{"compound": "amorphous Si86Hf14 oxide", "method": "ML-r2SCAN+rVV10", "remark": "a learned potential made the glass", "average bond length [Å]": 1.690}
{"compound": "amorphous Si48Ti41Nb11 oxide", "method": "ML-r2SCAN+rVV10", "remark": "a learned potential made the glass", "average bond length [Å]": 1.771}
{"compound": "a-InSbSe (atomic ratio In:Sb:Se = 19:18:63)", "method": "ML-r2SCAN+rVV10", "remark": "a learned potential made the glass", "average bond length [Å]": 2.674}
{"compound": "Si–B–Zr–O–N glass (16.4 at.% Si, 13.6 at.% B, 10 at.% Zr, 33.6 at.% O and 26.4 at.% N)", "method": "ML-r2SCAN+rVV10", "remark": "a learned potential made the glass", "average bond length [Å]": 1.789}
{"compound": "a-Ba24.9Nb6.7Y6.2Zr3.7O58.4", "method": "ML-r2SCAN+rVV10", "remark": "a learned potential made the glass", "average bond length [Å]": 2.506}
{"compound": "a-GeSbTeSe (atomic ratio Ge:Sb:Te:Se = 34:24:18:24)", "method": "ML-r2SCAN+rVV10", "remark": "a learned potential made the glass", "average bond length [Å]": 2.646}
{"compound": "a-InGeSbSe (atomic ratio In:Ge:Sb:Se = 9:19:3:69)", "method": "ML-r2SCAN+rVV10", "remark": "a learned potential made the glass", "average bond length [Å]": 2.478}
{"compound": "a-AgSiTe (atomic ratio Ag:Si:Te = 30:28:42)", "method": "ML-r2SCAN+rVV10", "remark": "a learned potential made the glass", "average bond length [Å]": 2.710}